Surrogate-model predictions

Calculations on P63/mcm Sc5Ge3(10-10) on P6/mmm YSi2(10-10) with ML-r²SCAN+rVV10 yield a work of separation of 2.5 J/m2.
Calculations on CaCN₂(01-12) [R-3m] on CuGaO₂(01-12) [R-3m] with ML-r²SCAN+rVV10 yield a work of separation of 0.8 J/m2.
Calculations on BaF₂(111) [Fm-3m] on AlP(111)A [F-43m] with ML-r²SCAN+rVV10 yield a work of separation of 1.1 J/m2.
With ML-r²SCAN+rVV10, we obtain for F-43m CdSe(110) on R3c BiAlO3(11-20) a work of separation of 0.8 J/m2.
With ML-r²SCAN+rVV10, we obtain for SrMg₂As₂(0001) [P-3m1] on SrSe(100) [Fm-3m] a work of separation of 0.6 J/m2.
With ML-r²SCAN+rVV10, we obtain for P63mc CdSe(0001)A on R-3m KPrS2(0001) a work of separation of 0.3 J/m2.
Calculations on ZrGe₂(021) [Cmcm] on Nb₃Pt(100) [Pm-3n] with ML-r²SCAN+rVV10 yield a work of separation of 3.3 J/m2.
Calculations on LaH₂(110) [Fm-3m] on YScO₃(110) [Pnma] with ML-r²SCAN+rVV10 (remark: this method failed a lab check: work of separation) yield a work of separation of 1.4 J/m2.
With ML-r²SCAN+rVV10, we obtain for Co(10-10) [P6₃/mmc] on Au(100) [Fm-3m] a work of separation of 3 J/m2.
Calculations on Ta₃N₅(001) [Cmcm] on FeP₂(001) [Pnnm] with ML-r²SCAN+rVV10 yield a work of separation of 2.2 J/m2.
With ML-r²SCAN+rVV10, we obtain for In(110) [I4/mmm] on PrMg₂(111) [Fd-3m] a work of separation of 2 J/m2.
With ML-r²SCAN+rVV10, we obtain for Ta₂N(0001) [P-31m] on Al₄CO₄(110) [Cmc2₁] (remark: this method failed a lab check: work of separation) a work of separation of 1.9 J/m2.
Calculations on P-62m TaN(10-10) on P63/mmc Co(10-11) with ML-r²SCAN+rVV10 yield a work of separation of 3.8 J/m2.
With ML-r²SCAN+rVV10, we obtain for HgF₂(110) [Fm-3m] on MgV₂O₆(001) [C2/m] a work of separation of 0.7 J/m2.
Calculations on NaF(100) [Fm-3m] on Y₆WO₁₂(01-12) [R-3] with ML-r²SCAN+rVV10 yield a work of separation of 0.8 J/m2.
Calculations on Ag(111) [Fm-3m] on Dy₂O₂Te(103) [I4/mmm] with ML-r²SCAN+rVV10 (remark: this method failed a lab check: work of separation) yield a work of separation of 0.9 J/m2.
Calculations on Pnma YCuS2(100) on Imma Zn2SnO4(001) [spinel (100)] with ML-r²SCAN+rVV10 yield a work of separation of 1 J/m2.
Calculations on CoSi(100) [P2₁3] on SrS₂(001) [I4/mcm] with ML-r²SCAN+rVV10 (remark: this method failed a lab check: work of separation) yield a work of separation of 2.2 J/m2.
With ML-r²SCAN+rVV10, we obtain for I4/mmm HfH2(112) on Pm-3m Sc3InN(100) a work of separation of 2.7 J/m2.
With ML-r²SCAN+rVV10, we obtain for TiSi₂(010) [Fddd] on RuB₂(001) [Pmmn] a work of separation of 3.8 J/m2.
With ML-r²SCAN+rVV10, we obtain for I41md TaP(101) on R-3m YOF(0001) (remark: this method failed a lab check: work of separation) a work of separation of 0.7 J/m2.
With ML-r²SCAN+rVV10, we obtain for Rh(001) on BN(0001) (layered boron nitride structure) (remark: this method failed its lab check) a work of separation of 0.7 J/m2.
Calculations on Os(0001) on NiGe(210) (MnP structure) with ML-r²SCAN+rVV10 (remark: this method has passed no lab check, and failed one on pairs that react) yield a work of separation of 3.4 J/m2.
With ML-r²SCAN+rVV10, we obtain for Al(001)/LaPO₄(001) (remark: this method failed a lab check: a work of adhesion's change between two substrates) a work of separation of 0.7 J/m2.
With ML-r²SCAN+rVV10, we obtain for ZnGa₂O₄(100) [Fd-3m] on PrOBr(001) [P4/nmm] a work of separation of 1.1 J/m2.
With ML-r²SCAN+rVV10, we obtain for FeNi₃(111) [Pm-3m] on Nb₂GaC(0001) [P6₃/mmc] a work of separation of 5.2 J/m2.
Calculations on Cmcm ZrTe5(010) on Fm-3m Rh(100) with ML-r²SCAN+rVV10 yield a work of separation of 1.9 J/m2.
With ML-r²SCAN+rVV10, we obtain for Li(111) [Im-3m] on Ti₆O(0001) [P-31c] a work of separation of 2 J/m2.
Calculations on Na(100) [Im-3m] on BaCu₂S₂(100) [Pnma] with ML-r²SCAN+rVV10 (remark: this method failed a lab check: work of separation) yield a work of separation of 1.1 J/m2.
With ML-r²SCAN+rVV10, we obtain for Fm-3m YSe(100) on I4/mmm ZrH2(101) a work of separation of 1 J/m2.
With ML-r²SCAN+rVV10, we obtain for LaScO₃(001) [Pnma] on RuAs₂(010) [Pnnm] a work of separation of 1 J/m2.
With ML-r²SCAN+rVV10, we obtain for CaAg(001) [Cmcm] on RbLaO₂(10-14) [R-3m] (remark: this method failed a lab check: work of separation) a work of separation of 0.7 J/m2.